These calculated values have been blurred a little, so none is exact.

Checked the approximate hybrid DFT (HSE06) transition level below conduction band (0/-1) for F on C's site next to interstitial O in 4H-SiC (P63mc) (remark: at or just beyond a band edge in HSE06) and got about 0.34 eV.
Approximate hybrid DFT (HSE06) puts the segregation energy (from the interior of In0.5Ga0.5As) for the S-for-As or S-for-P substitution at the heterointerface of In0.5Ga0.5As on (001)-oriented InP (1.43×10¹⁴ per cm²) at -0.05 eV.
Applied to the Si0.5Ge0.5/Ge(001) heterojunction with Cl incorporated interstitially at the interface (1.55×10¹⁴ per cm²) (remark: the alloy is an ordered stand-in), approximate DFT (r2SCAN) gives the segregation energy (from the interior of Ge) as about -0.2 eV.
According to approximate DFT (r2SCAN), the segregation energy (from the interior of In0.25Ga0.75As) for the In0.25Ga0.75As/GaAs(001) heterojunction with an interfacial N_As defect (1.56×10¹⁴ per cm²) equals about -0.02 eV.
Entry for the N(i)–As(N) pair in wurtzite GaN: approximate hybrid DFT (HSE06) binding energy (positive if they attract) (between neutral defects) = about -0.68 eV.
We consider a Σ19(331) grain boundary in Ir with Si in hole 1, for which the approximate LDA (VASP, on a learned potential's structure, mesh ang: 32) segregation energy per defect is -1.10 eV.
Entry for Sn_Si at the a-Hf0.50Si0.50/Si contact (plane 4, site 1, 4 Si neighbours, sample 4): approximate r²SCAN (VASP, relaxed) segregation energy from the bulk = about 0.16 eV.
In the case of As migration by the interstitial mechanism in ZrSiO4 (I41/amd, zircon-type, charge -1), the migration barrier (along [0 0 1]) from approximate DFT (r2SCAN) is 0.60 eV.
Using approximate r²SCAN+rVV10, we find that the work of separation for Bi2O2S (110) (Pnnm)/Ba2PbO4 (112) (I4/mmm) is 0.88 J/m².
The entry for In_Ge or In_Si at the Si0.75Ge0.25/Si(001) interface (1.69×10¹⁴ per cm²) (remark: the alloy is an ordered stand-in) records the approximate DFT (r2SCAN) energy relative to the main interface site (in place of Si, in the second atomic layer of Si0.75Ge0.25) as about -0.01 eV.
With the approximate DFT (r2SCAN) functional, the segregation energy at the deepest site for O in Rh at 500 K works out to -1.81 eV.
In the case of the Ta(Hf)–N(O) pair in ferroelectric orthorhombic HfO2 (remark: some electrons of N_O–Ta_Hf(-3) may be the host's own; some electrons of N_O–Ta_Hf(-4) may be the host's own), the transition level above valence band (-3/-4) from approximate PBE0 is about 6.3 eV.
According to approximate r²SCAN+rVV10 with HSE06 band edges, the hole barrier for Ta4N5 (100) (I4/m) on Zn2V2O7 (111) (C2/m) (remark: this method failed a lab check: a barrier's change between two metals on one substrate) equals 2.7 eV.
The table lists the approximate hybrid DFT (HSE06) segregation energy (from the interior of Si0.25Ge0.75) for P substituting for Ge or Si at the interface of Ge grown on Si0.25Ge0.75(001) (1.59×10¹⁴ per cm²) (remark: the alloy is an ordered stand-in) as about -0.1 eV.
